Properties predicted by machine learning (not calculations).

* amorphous Nb62Al38 oxide: ML-r2SCAN+rVV10 (remark: a learned potential made the glass) elastic modulus 87 GPa
* monoclinic copper hafnium oxide CuHfO<sub>3</sub> (space group #14): ML-r2SCAN+U+rVV10 incompressibility 186 GPa